Estimated by a model fitted to DFT

Compound & Theory & Work of separation [J/m2] \\
\hline
Cu$_3$Al (021) (Pmmn) with a VN (100) (Fm$\bar{3}$m) overlayer & ML-estimated r2SCAN+rVV10 & 1.7 \\